Approximate values from a learned model.

a-La0.7Sc0.3O1.5 by ML-r²SCAN (remark: a learned potential made the glass) -> static dielectric constant 25.1
La2WO6 (space group P212121, No. 19), O interstitial (O(i)) by ML-HSE (remark: further charges may be stable) -> transition level above valence band (+1/0) 1.42 eV
Ir3B (space group Pnma), (031) surface by ML-r²SCAN -> work function 5.42 eV
Zn2GeO4(110) surface (space group I41/amd, No. 141) by ML-r²SCAN -> ionization energy 7.29 eV
Al0.1875Ga0.8125Sb/In0.875Al0.125P heterojunction grown on In0.25Ga0.75As(001) by ML-HSE06 + spin-orbit coupling (remark: this method failed a lab check) -> hole barrier from the first layer into the second 1.40 eV
Y2Zn2Al (space group Cmmm, No. 65) by ML-r²SCAN -> plasma frequency 4.32 eV
Pt3Sn/3C-SiC (110) Schottky contact by ML-r2SCAN with HSE06 band edges (remark: this method failed a lab check) -> electron barrier 0.61 eV
AlAs0.6875Sb0.3125/InP heterojunction grown on GaAs0.375P0.625(001) by ML-HSE06 + spin-orbit coupling (remark: this method failed a lab check) -> electron barrier from the first layer into the second -0.01 eV
amorphous ZrO2–Sc3Ir interface by ML-r²SCAN (remark: a learned potential made the glass; this method failed a lab check) -> effective work function 3.58 eV
La2CuPt3 (space group Fmmm, No. 69) by ML-r²SCAN -> plasma frequency 3.37 eV
SrO-ended SrTiO3 (001)/CuAu (101) interface by ML-r2SCAN+rVV10 with HSE06 band edges -> electron barrier 1.51 eV
Ca3YP3 (space group Imma, No. 74) by ML-HSE -> electronic permittivity 7.75
Rb2CsInF6 (space group Fm-3m), (111) surface by ML-r²SCAN -> surface energy 0.27 J/m2
NaCa3CoO6 (space group C2) by ML-r²SCAN -> static permittivity 14.9
CaTi2MoO8 (space group C2/m, No. 12) by ML-r²SCAN -> shear modulus 63 GPa
Rh2InGa(001) surface (space group P4/mmm, No. 123) by ML-r²SCAN -> work function 3.81 eV
Ca2BaAsN(100) surface (space group P21/m, No. 11), from the bulk band edges by ML-HSE -> ionization energy 2.25 eV
RhIr2In3 (space group Cmcm, No. 63) by ML-r²SCAN -> plasma frequency 4.45 eV
Fe2Zn11 (space group I-43m), neutral Fe vacancy, Fe-rich by ML-r²SCAN -> defect formation energy 0.69 eV
a-SiO2/(Dy,Zr)O_x/a-HfO2 (interlayer with Dy:Zr = 50:50 and 3.6×10¹⁴ cations cm⁻²) by ML-r²SCAN (remark: a learned potential made the glass; this method failed a lab check; the HfO2 is largely crystalline) -> threshold shift -0.233 V
LaMn2O5 (space group Pbam), (201) surface, from the bulk band edges by ML-HSE -> ionization energy 6.40 eV
half-Heusler NdPdBi by ML-r2SCAN+rVV10 -> mean lattice thermal conductivity with one isotope of each element at 300 K by the Boltzmann equation in r2SCAN 5.3 W/(m K)
Al-ended Ta2AlC (0001)/Ca (111) interface by ML-r2SCAN+rVV10 (remark: this method failed a lab check) -> work of separation 1.96 J/m²
La8Sc6NiAu4N6 (space group P2/m, No. 10) by ML-r²SCAN -> shear modulus 37.3 GPa